Rough figures, taken from calculations and perturbed at random.

With exchange and correlation described by approximate r²SCAN+rVV10 with HSE06 band edges, the Schottky barrier height for holes for the Mo(100)/single-layer GaSe contact (remark: the sheet didn't stay whole; this method failed a lab check: a barrier's change between two contacts, against spectra) is 0.70 eV.
Within the approximate r²SCAN+rVV10 with HSE06 band edges approximation, the valence-band edge of Ga7Te10 above that of K2PdCl4 for the rhombohedral Ga7Te10(01-12)/tetragonal K2PdCl4(201) heterojunction takes the value 1.59 eV.
The approximate r2SCAN value of the acceptor ionization energy (0/−) for the vacancy-B pair (Va_N–B_Al) in 2H-aluminum nitride (remark: B_Al–v_N can rearrange into a lower defect) is about 4.1 eV.
Note on Sn on Ge's site next to interstitial Li in diamond-cubic Ge (Fd-3m): binding energy E_b (positive means attraction) for neutral pair from neutral constituents with approximate HSE06 is about 0.1 eV.
If approximate r²SCAN+rVV10 with HSE06 band edges is used for Pna21 MgGeN2(010) on F-43m GaP(110), the resulting conduction-band edge of MgGeN2 above that of GaP is 0.69 eV.
In this work, the electron SBH shift for Sn substituting for Si in plane 4 (site 3, 4 Si neighbors) at the a-Ni0.50Si0.50/Si interface, sample 4 at the approximate HSE06 (VASP, unrelaxed) level is -0.1 eV.
The approximate r2SCAN data give the E_m along [1 0 0] for Li interstitial migration in HZO (No. 7, ordered ferroelectric, 1+ charge state) as about 1.1 eV.
In approximate r²SCAN+rVV10 with HSE06 band edges, the Schottky barrier height for electrons associated with Os(0001) on ZrSiO4(100) is about 2.18 eV.
Next is the Al2O3–crystalline Ag interface, interfacial oxygen 4.5 nm⁻² (remark: a learned potential made the glass), where approximate r2SCAN puts the work per unit area to separate the interface without relaxation at about 1.7 J/m^2.
